Predictions of a model fitted to DFT for materials that may not exist (not first-principles results)

ML-r2SCAN run on tetragonal InZn₂AuLa (space group #119) finished: ω_p,min = 4.73 eV
ML-r2SCAN run on orthorhombic In₂ZnIr₃Zr₃ (space group #38) finished: ω_p,min = 2.24 eV
ML-r2SCAN run on hexagonal RuSc₆Te₂ (space group #189) finished: ω_p,min = 1.53 eV
ML-r2SCAN run on CuNi2Al2 (space group P4/mbm) finished: ω_p,min = 4.99 eV
ML-r2SCAN run on tetragonal Ni₄MnMgTe₄P (space group #127) finished: ω_p,min = 1.60 eV
ML-r2SCAN run on tetragonal MgRh₃Eu₂Ge₄ (space group #115) finished: ω_p,min = 2.11 eV
ML-r2SCAN+rVV10 run on tetragonal Bi₃InPd₄Ba₂ (space group #115) finished: ω_p,min = 2.59 eV
ML-r2SCAN run on trigonal Au₆Ni₅Zr₉La₅ (space group #143) finished: ω_p,min = 1.47 eV
ML-r2SCAN run on monoclinic Mo₃Ti₄ (space group #12) finished: ω_p,min = 3.12 eV
ML-r2SCAN run on orthorhombic Zr₆CuN₄ (space group #63) finished: ω_p,min = 2.44 eV
ML-r2SCAN run on orthorhombic BaNiHf₃ (space group #62) finished: ω_p,min = 1.40 eV
ML-r2SCAN run on orthorhombic Sn₃AlPt₂ (space group #38) finished: ω_p,min = 3.75 eV
ML-r2SCAN run on tetragonal Al₂GaV (space group #139) finished: ω_p,min = 1.22 eV
ML-r2SCAN run on orthorhombic Co₃Sr₇ (space group #62) finished: ω_p,min = 0.90 eV
ML-r2SCAN run on tetragonal LaSeGeFeSb (space group #129) finished: ω_p,min = 0.84 eV
ML-r2SCAN run on monoclinic PtGa₃Nb₆Hf₃ (space group #5) finished: ω_p,min = 2.14 eV
ML-r2SCAN run on tetragonal Al₂Fe₅Ge (space group #139) finished: ω_p,min = 3.10 eV
ML-r2SCAN run on monoclinic Rh₃Pd₄NiY₄Ca₁₂ (space group #15) finished: ω_p,min = 1.85 eV
ML-r2SCAN+U run on orthorhombic W₁₂Rh₃₉CoMg₃O₆ (space group #36) finished: ω_p,min = 1.48 eV
ML-r2SCAN run on tetragonal AlCu₇Ca₂ (space group #115) finished: ω_p,min = 4.89 eV
ML-r2SCAN run on CaPdSi2 (space group P4/mmm) finished: ω_p,min = 3.64 eV
ML-r2SCAN run on monoclinic AuSr₂Si (space group #11) finished: ω_p,min = 1.41 eV
ML-r2SCAN run on triclinic Nb₁₃V₂ (space group #2) finished: ω_p,min = 5.00 eV
ML-r2SCAN run on tetragonal Y₄Ca (space group #87) finished: ω_p,min = 1.48 eV
ML-r2SCAN run on monoclinic Rh₂Ga₄Gd₃ (space group #12) finished: ω_p,min = 2.49 eV
ML-r2SCAN run on hexagonal Cu₂₇Zn₃ScY₅ (space group #191) finished: ω_p,min = 3.64 eV
ML-r2SCAN run on orthorhombic AlPt₂Co₃ (space group #65) finished: ω_p,min = 4.57 eV
ML-r2SCAN run on CaAgZn10 (space group Pmmm) finished: ω_p,min = 5.04 eV
ML-r2SCAN run on tetragonal AlIn₄Mg₃Ca₂ (space group #115) finished: ω_p,min = 2.32 eV
ML-r2SCAN run on monoclinic Ta₁₅Sn₂Sb₃Mo₂₀ (space group #4) finished: ω_p,min = 2.38 eV
ML-r2SCAN run on orthorhombic ZnMg₅Y₆ (space group #65) finished: ω_p,min = 3.00 eV
ML-r2SCAN run on orthorhombic Ag₄In₂Sc₂Mg₃Ba (space group #65) finished: ω_p,min = 2.50 eV